Crystal & Symmetry & System & Theory & Remark & Result \\
\hline
trigonal ZrScCu2Ge2 & P-3m1, no. 164 & - & ML-HSE & - & estimated E_gap 0.00 eV \\
film of CdP2 (100) (Pna2_1) on MoO2 (100) (P4_2/mnm) & - & - & ML-r2SCAN+rVV10 & this method failed a lab check & work of interfacial separation 0.63 J/m^2 \\
Ca2ZrS4 & P21/m & interstitial Zr, in the growth that favours it most & ML-r2SCAN+rVV10 with HSE06 band edges & further charges may be stable & energy of defect formation with the Fermi level at the gap centre 1.51 eV \\
ekanite (Ca2ThSi8O20) & - & N_Si defect, in the growth that favours it most & ML-r2SCAN with HSE06 band edges & further charges may be stable & energy of defect formation with the Fermi level at the gap centre 6.13 eV \\
amorphous SiO2 covered by CaAu & - & - & ML-r²SCAN & a learned potential made the glass & unrelaxed work of separation 1.91 J/m^2 \\
monoclinic SnZr2O(111) slab & C2/c, no. 15 & - & ML-r²SCAN & - & specific surface energy 1.08 J/m^2 \\
amorphous Zr38Mg38La16Si8 oxide & - & - & ML-r²SCAN & a learned potential made the glass & static dielectric constant ε0 18.0 \\
tetragonal Cs2SnTe5 & I4/mcm, no. 140 & - & ML-r2SCAN+rVV10 & - & directionally averaged lattice thermal conductivity κl at 300 K for a monoisotopic composition (Peierls–Boltzmann equation, r2SCAN) 0.56 W m-1 K-1 \\
rhombohedral Sb2TeS2 & R3m, no. 160 & - & ML-DD-RSH-CAM with spin-orbit coupling & - & estimated E_gap 0.65 eV \\
Zn (0001)/BiOCl (001) (matlockite structure) & - & - & ML-r2SCAN+rVV10 with HSE06 band edges & - & electron injection barrier -0.02 eV \\
triclinic CrHf14ZrO32 & P1, no. 1 & - & ML-r²SCAN & - & valence-band hole effective mass 11.2 m0 \\
Pm-3m Sr3BiN(110) on F-43m AlSb(110) & - & - & ML-r2SCAN+rVV10 with HSE06 band edges & - & VBO (Sr3BiN relative to AlSb) 0.70 eV \\
triclinic ordered Rb2Ta0.75Nb0.25AgS4 & P1, no. 1 & - & ML-r2SCAN and r2SCAN+rVV10 & - & electronic dielectric constant 3.90 \\
MnGe5Al2 & P-4m2 & (210) surface & ML-r²SCAN & - & electron work function 4.51 eV \\
hexagonal U3Fe6Cu6SiAs8(0001) slab & P-6m2, no. 187 & - & ML-RPBE & - & N adsorption energy (RPBE) -0.40 eV \\
amorphous Ga0.6Al0.4O1.5 on 4H-SiC & - & - & ML-r2SCAN with hybrid band edges & a learned potential made the glass; this method failed a lab check & conduction-band offset ΔEc (Ga0.6Al0.4O1.5 minus 4H-SiC) -0.46 eV \\
MnPd2Ba3 & P6/mmm & - & ML-r²SCAN & - & estimated E_gap 0.00 eV \\
hexagonal SiBi8Au24C3 & P6_3/mmc, no. 194 & - & ML-r²SCAN & - & estimated E_gap 0.00 eV \\
orthorhombic CaZnZrO4 & Imma, no. 74 & at 300 K & ML-r²SCAN & - & monoisotopic lattice thermal conductivity 5.5 W m-1 K-1 \\
monoclinic GeO (germanous oxide) & P2_1/c, no. 14 & - & ML-r2SCAN+rVV10 & - & valence-band hole effective mass 0.81 m0 \\
Bi(0001) on NaCl(110) (rock salt structure) & - & - & ML-r2SCAN+rVV10 & this method failed a lab check & work of separation (WoS) 0.23 J/m^2 \\
amorphous SiO2/HfO2 with an oxide layer of 75% Sm and 25% Zr & - & - & ML-r²SCAN & a learned potential made the glass; this method failed a lab check; the HfO2 is largely crystalline & ΔVth -0.396 V \\
rhombohedral Ca3Zr3MoN8 & R-3m, no. 166 & - & ML-r²SCAN & - & incompressibility 167 GPa \\
monoclinic ordered In2.5Ga1.5Fe3Sn & Cm, no. 8 & - & ML-r²SCAN & - & shear modulus of elasticity 38.0 GPa \\